Compound	Symmetry	System	Functional	Remark	Result
Ni3Mg4Si4	Ibam	(123) surface	ML-r2SCAN meta-GGA	-	specific surface energy 1.1 J m⁻²
CuBSe2	I-42d	copper hopping between interstitial positions, ion charge: 1, path: the easiest	ML-HSE06 on a learned potential's paths	-	diffusion barrier 0.1 eV
Si0.85Sc0.09Ta0.06O1.67N0.21 glass	-	-	an ML model of a learned potential	-	specific mass 2.7 g cm⁻³
Sn3Ba4O10	I4/mmm	nitrogen dopant on an oxygen site	ML-HSE06 hybrid DFT	further charges may be stable	(0/+) defect level above the top of the valence band 1.2 eV
Eu5Ge4	Pnma	neutral germanium-site vacancy, Ge-rich	ML-r2SCAN meta-GGA	-	formation enthalpy 1.7 eV
interface between Ni(001) and Mn5Si3-structured Ti5Si3(10−10)	-	-	ML-r2SCAN+rVV10	this method failed a lab check	work of separation W_sep 4.8 J m⁻²
ZnPtGe4N4	Cmcm	(010) surface plane	an ML model of the study of adsorption in HSE06+D4 (starting from r2SCAN+rVV10's structures)	-	E_ads of CO (HSE06+D4) -0.7 eV
SnO2-SiO2-WO3-Ga2O3 glass (molar ratio 56.4:21.5:19.5:2.6)	-	-	ML-r2SCAN with HSE06's shift	a learned potential made the glass; this method failed a lab check	predicted band gap energy by the Tauc method 3.7 eV
lithium cyanamide	I4/mmm	(101) surface plane	ML-r2SCAN meta-GGA	-	specific surface energy 0.5 J m⁻²
ZnBaLi2	R3m	(11-20) surface plane	an ML model of the study of adsorption in HSE06+D4 (starting from r2SCAN's structures)	-	ΔE_H* (HSE06+D4) -0.7 eV
amorphous SiO2/HfO2 with a mixed-oxide dipole layer (50% Rb, 50% Th)	-	-	ML-r2SCAN meta-GGA	a learned potential made the glass; this method failed a lab check; the HfO2 is largely crystalline	threshold voltage shift -1.20 V
bismuth	P63/mmc	dilute Si solute	ML-r2SCAN meta-GGA	-	dissolution energy from the elemental solute 1.2 eV
SmCsSe2	R-3m	interstitial selenium, growth conditions most conducive to defect formation	ML-r2SCAN+rVV10 with HSE06 band edges	further charges may be stable	defect formation energy at mid-gap 1.5 eV
glassy Ta81Ti13Zr6	-	-	ML-r2SCAN meta-GGA	a learned potential made the glass; the modulus is about 15% above a fully relaxed glass's	E 119 GPa
Ca2YAg5S6	C2/m	-	ML-r2SCAN meta-GGA	without LO-TO splitting	ω_max(Γ) 332 cm^-1
CrGaTeO6	P-31c	at T = 300 K	ML-r2SCAN+U	-	monoisotopic lattice thermal conductivity 18 W/(m·K)
Ta(111) contact on PrOBr(001)	-	-	ML-r2SCAN+rVV10 with HSE06 band edges	this method failed a lab check; 4f levels left out	n-SBH 1.0 eV
MgGeAs2	I-42d	Ge on As's site	ML-r2SCAN with HSE06 band edges	further charges may be stable	(-/0) defect level above the top of the valence band 0.6 eV
Hg3MgSe4	Pmn21	(110) surface plane	ML-r2SCAN meta-GGA	-	specific surface energy 0.2 J m⁻²
silver yttrium molybdate	C2/m	at T = 300 K	ML-r2SCAN meta-GGA	-	monoisotopic lattice thermal conductivity 1.2 W/(m·K)
IrO2(110) contact on CdZnTe2(100) [zincblende (110)]	-	-	ML-r2SCAN+rVV10 with HSE06 band edges	this method failed a lab check	n-SBH 0.9 eV
Al2O3-P2O5-SiO2 glass (molar ratio 60.2:25:14.8)	-	-	ML-r2SCAN meta-GGA	a learned potential made the glass	zero-frequency dielectric constant 6.1
Al2ZnFe	I4/mmm	(112) surface plane	an ML model of the study of adsorption in HSE06 (starting from r2SCAN's structures)	-	HSE06 adsorption energy of S -1.5 eV
Hf5Si3 on Si(111), with segregated Mg	-	-	ML-r2SCAN with HSE06 band edges	this method failed a lab check	n-SBH 0.4 eV
SrZr0.25Ti0.75O3/La0.5Y0.5ScO3 heterojunction, strained to SrTiO3 (001)	-	-	an ML model of a dielectric-dependent hybrid + spin-orbit coupling	this method failed a lab check	valence band offset ΔEv (positive if lower in La0.5Y0.5ScO3) 0.0 eV
scandium pyrogermanate	C2/m	-	ML-r2SCAN, quasi-harmonic to first order	-	r²SCAN orientation-averaged coefficient of linear thermal expansion at 300 K 2 ×10⁻⁶ K⁻¹
CdSTe (Te fraction 0.6875)/InAlSb (In fraction 0.25) heterojunction, strained to AlAs0.5Sb0.5 (110)	-	-	ML-HSE06 + spin-orbit coupling	this method failed a lab check	valence band offset ΔEv (positive if lower in In0.25Al0.75Sb) -0.7 eV
CaNiPtZn	Immm	-	ML-r2SCAN meta-GGA	-	shear elastic modulus 41 GPa
CoIr2Ta	P4/mmm	-	ML-r2SCAN meta-GGA	-	intraband plasma frequency 4.5 eV
TaHf2N4	Fd-3m	(100) surface plane	an ML model of the study of adsorption in HSE06 (starting from r2SCAN's structures)	-	HSE06 adsorption energy of F -2.4 eV
FeCu3	Pm-3m	-	ML-r2SCAN meta-GGA	-	average linear thermal expansion coefficient at 300 K 14 ×10⁻⁶ K⁻¹
P4/mmm FePd(100) on Cmm2 V2MoO8(010)	-	-	ML-r2SCAN+rVV10	this method failed a lab check	work of separation W_sep 2.7 J m⁻²